Machine-learning estimates, not calculations

According to surrogate DFT-r2SCAN, Bi diffusing interstitially in monoclinic HfO2 (charge state -1) has a migration barrier of 1.76 eV.

According to estimated DFT-HSE06, the P-Si pair (P_Mo–Si_Mo) in 2H-MoS2 has a complex binding energy for P_Mo[0] + Si_Mo[0] ⇌ (P_Mo-Si_Mo)[0] (> 0 is attractive) of 0.33 eV.

At the surrogate DFT-HSE06 level, the C-O pair (C_As–O_As) in cubic AsB shows a complex binding energy for C_As[1-] + O_As[0] ⇌ (C_As-O_As)[1-] (> 0 is attractive) of 0.32 eV.

At the estimated DFT-HSE06 level, the Nb-Te pair (Nb_Sn–Te_O) in rutile O2Sn (P42/mnm) shows a complex binding energy for Nb_Sn[1+] + Te_O[4+] ⇌ (Nb_Sn-Te_O)[5+] (> 0 is attractive) of -0.56 eV.

According to ML-predicted DFT-HSE06, the K-F pair (K_C–F_i) in 4H-CSi (remark: shallow levels aren't counted) has an E(3-/4-) - E_VBM of 3.04 eV.

According to ML-predicted DFT-HSE06, the La-Y pair (La_Si–Y_Si) in beta-N4Si3 (remark: shallow levels aren't counted) has an E(1-/2-) - E_VBM of 2.04 eV.

At the estimated DFT-HSE06 level, Be on Al's site next to a vacancy of O in alpha-Al2O3 (R-3c) shows a complex binding energy for neutral defects (> 0 is attractive) of 3.97 eV.

According to estimated DFT-HSE06, the Fe-Li pair (Fe_Zn–Li_i) in B4 OZn (remark: shallow levels aren't counted) has an E(2+/1+) - E_VBM of 1.17 eV.

According to ML-predicted DFT-HSE06, the Se-vacancy pair (Se_O–Va_Hf) in ordered Hf0.5Zr0.5O2 (Pc) (chemically ordered alloy) (remark: shallow levels aren't counted) has an E(0/2-) - E_VBM of 2.49 eV.

According to ML-DFT-HSE06, the Be-Ti pair (Be_Zn–Ti_Zn) in zincblende TeZn has a complex binding energy for Be_Zn[0] + Ti_Zn[2+] ⇌ (Be_Zn-Ti_Zn)[2+] (> 0 is attractive) of 0.03 eV.

According to surrogate DFT-HSE06, the As-Fe pair (As_N–Fe_Al) in wurtzite AlN (remark: shallow levels aren't counted) has an E(2+/1+) - E_VBM of 0.68 eV.

At the ML-estimated DFT-HSE06 level, interstitial K next to interstitial Si in α-quartz SiO2 (P3221) shows a complex binding energy for K_i[1+] + Si_i[1-] ⇌ (K_i-Si_i)[0] (> 0 is attractive) of 2.08 eV.

According to surrogate DFT-HSE06, Ti on In's site next to W on In's site in bixbyite In2O3 (Ia-3) (remark: shallow levels aren't counted) has an E(4+/3+) - E_VBM of 2.37 eV.

According to ML-predicted DFT-HSE06, the Hf-K pair (Hf_Ga–K_Ga) in beta-Ga2O3 (C2/m) has a complex binding energy for Hf_Ga[1+] + K_Ga[1+] ⇌ (Hf_Ga-K_Ga)[2+] (> 0 is attractive) of -0.02 eV.

According to surrogate DFT-HSE06, the Ba-vacancy pair (Ba_Y–Va_Y) in cubic O3Y2 (Ia-3) has a complex binding energy for EF = Ev + Eg/2 (> 0 is attractive) of -0.46 eV.

According to ML-estimated DFT-HSE06, the B-F pair (B_C–F_i) in cubic diamond (C) has a complex binding energy for B_C[1-] + F_i[1-] ⇌ (B_C-F_i)[2-] (> 0 is attractive) of -1.4 eV.